Approximate values from a learned model.

Q: What does ML-HSE06 give for Zn3In2P10 (#45)?
A: The predicted band gap Eg is 1.58 eV.